{"formula": "Zr(0001) contact to monolayer WSe2", "xc": "ML-r2SCAN+rVV10", "work per unit area to rigidly separate the interface [J/m2]": 1.8}
{"formula": "VTe2 contact to monolayer MoTe2", "xc": "ML-r2SCAN+rVV10", "work per unit area to rigidly separate the interface [J/m2]": 0.3}
{"formula": "NiSi2(111) contact to monolayer InSe", "xc": "ML-r2SCAN+rVV10", "work per unit area to rigidly separate the interface [J/m2]": 0.3}
{"formula": "W(100) contact to monolayer MoS2", "xc": "ML-r2SCAN+rVV10", "work per unit area to rigidly separate the interface [J/m2]": 2.8}
{"formula": "Ag(100) contact to monolayer h-BN", "xc": "ML-r2SCAN+rVV10", "work per unit area to rigidly separate the interface [J/m2]": 0.4}
{"formula": "Td-MoTe2 contact to monolayer MoSi2N4", "xc": "ML-r2SCAN+rVV10", "work per unit area to rigidly separate the interface [J/m2]": 0.3}
{"formula": "Pd(100) contact to monolayer MoTe2", "xc": "ML-r2SCAN+rVV10", "work per unit area to rigidly separate the interface [J/m2]": 1.7}
{"formula": "Nb2CS2 contact to monolayer SnSe", "xc": "ML-r2SCAN+rVV10", "work per unit area to rigidly separate the interface [J/m2]": 0.4}
{"formula": "monolayer SnSe on Pt(100)", "xc": "ML-r2SCAN+rVV10", "work per unit area to rigidly separate the interface [J/m2]": 2.7}
{"formula": "monolayer ZrNCl on Cr(110)", "xc": "ML-r2SCAN+rVV10", "work per unit area to rigidly separate the interface [J/m2]": 0.9}
{"formula": "Cd(10-10) contact to monolayer MoSSe (Se side down)", "xc": "ML-r2SCAN+rVV10", "work per unit area to rigidly separate the interface [J/m2]": 0.4}
{"formula": "monolayer PtS2 on Co(10-10)", "xc": "ML-r2SCAN+rVV10", "work per unit area to rigidly separate the interface [J/m2]": 2.1}
{"formula": "monolayer SnS on NbS2", "xc": "ML-r2SCAN+rVV10", "work per unit area to rigidly separate the interface [J/m2]": 0.5}
{"formula": "monolayer ZrSe3 on Sb(01-12)", "xc": "ML-r2SCAN+rVV10", "work per unit area to rigidly separate the interface [J/m2]": 0.5}
{"formula": "monolayer PtSe2 on PdTe2", "xc": "ML-r2SCAN+rVV10", "work per unit area to rigidly separate the interface [J/m2]": 0.3}
{"formula": "Y(10-10) contact to monolayer BiOBr", "xc": "ML-r2SCAN+rVV10", "work per unit area to rigidly separate the interface [J/m2]": 2.0}